Approximate values: calculated results with some random noise added.

In the approximate DFT-r2SCAN description of the InAs/GaSb(001) heterojunction with an interfacial Ge_Ga defect (1.33×10¹⁴ cm⁻²), the energy relative to the main interface site (in place of Ga, in the eighth atomic layer of GaSb) is 0.07 eV.
Checked the approximate r2SCAN+rVV10 work of separation for silver(001) on a tungsten monoboride (110) substrate and got about 1.69 J/m².
Method: approximate DFT-r2SCAN; property: solute-vacancy binding energy (positive if they attract); structure: Nb-vacancy-assisted migration of Nb-site W in bcc niobium; value: about 0.15 eV.
Note that the approximate DFT-HSE06 metastable transition level below conduction band (-1/-2) for a complex of a N atom occupying an O lattice site and an In atom occupying a Hf lattice site (NO–InHf) in monoclinic hafnium oxide is about 3.72 eV.
The short answer is that the approximate r2SCAN+rVV10 work of separation for a stack of two FePS3 monolayers (remark: this method failed a lab check: work of separation) is about 0.2 J/m².
The table lists the approximate DFT-HSE06 transition level above valence band (+1/0) for a complex of an In atom occupying a Ga lattice site and a B atom occupying a Ga lattice site (InGa–BGa) in wurtzite gallium nitride as -0.15 eV.
With approximate DFT-HSE06, the transition level above valence band (+1/-1) for Si on Hf's site next to interstitial H in HfSiO4 (I41/amd) is about 4.3 eV.
What does approximate DFT-r2SCAN give for the partition energy (inside Si0.5Ge0.5 less inside Si) of Si0.5Ge0.5 on (001) Si with Sn substitution for either Ge or Si at the interface (1.69×10¹⁴ cm⁻²) (remark: the alloy is an ordered stand-in)? -0.01 eV.
The approximate DFT-r2SCAN number for the migration barrier (in all three dimensions) of Ag migration by the vacancy mechanism in Ru (P63/mmc, hcp, on Ru's site, paired with a vacancy of Ru) is 2.5 eV.
[approximate HSE06+SOC] The electron barrier from the first layer into the second for the junction between In0.125Al0.375Ga0.5As0.125Sb0.875 and aluminum antimonide, coherently strained to (001)-oriented InAs is 0.22 eV.
Our approximate HSE06+SOC estimate of the hole barrier from the first layer into the second for Zn0.6875Mg0.3125Se0.0625Te0.9375/Hg0.1875Mg0.8125Se0.875Te0.125 on GaSb(110) is about 0.9 eV.
Estimated valence offset (film less substrate) for a tetragonal InGaP2(100) [zincblende (110)]/cubic lead sulfide (100) junction (approximate r2SCAN+rVV10 with HSE06 band edges): -0.31 eV.
Turning to the Pt host with Tl solute at T = 750 K, the approximate DFT-r2SCAN segregation energy at the deepest site amounts to -0.8 eV.
Approximate DFT-r2SCAN metastable transition level above valence band (+2/+1) for a complex of a H interstitial defect and a vacant As site (H_i–Va_As) in zinc-blende aluminum arsenide: 0.69 eV.
In the approximate DFT-HSE06 description of a vacancy of O next to a vacancy of O in InGaZnO4 (P2/m, an ordered alloy), the binding energy (positive if they attract) (Fermi level at the conduction band's bottom) is 0.09 eV.
What does approximate DFT-r2SCAN give for the energy relative to the main interface site (in place of P, in the interior of In0.5Ga0.5P) of the In0.5Al0.5P/In0.5Ga0.5P(001) heterojunction with an interfacial N_P defect (1.55×10¹⁴ cm⁻²)? about 0.6 eV.
The value we adopt for the approximate r2SCAN+rVV10 with HSE06 band edges valence offset (film less substrate) of a hexagonal BaAgSb(0001)/cubic aluminum arsenide (111)A junction is about 1.43 eV.
